Values estimated by a neural network for known or invented materials (not calculations)

| crystal | space group | method | remark | result |
|---|---|---|---|---|
| Nb₂Ba₄O₉ | R3c, No. 161 | ML-r²SCAN | - | average LTC at 300 K excluding isotope scattering, from r2SCAN Boltzmann transport calculations 1.01 W/(m K) |
| (110) AuCo₃ surface | Pm-3m, No. 221 | ML-r²SCAN | - | WF 4.60 eV |
| (110) AuYSc₂ surface | Fm-3m, No. 225 | ML-r²SCAN | - | WF 3.31 eV |
| Zn₃Co electrode on a-HfO₂, with 4.5 O/nm² at the interface | - | ML-r²SCAN | a learned potential made the glass; this method failed a lab check | effective work function 4.53 eV |
| amorphous Ta65Si35 oxynitride with 32% N | - | an ML model of a learned potential | - | density ρ 5.88 g cm⁻³ |
| Au₄Ni₃CuAl₈U₂ | R-3m, No. 166 | ML-r2SCAN, from the Fermi surface | - | mean plasma energy ħω_p 3.07 eV |
| TlSc₈Mg₂C₂ | F-43m, No. 216 | ML-r²SCAN | - | ρ(300 K) 129 μΩ-cm |
| Lu3Ca on amorphous HfO2 with 4.5 O/nm² between them | - | ML-r²SCAN | a learned potential made the glass; this method failed a lab check | effective work function 3.30 eV |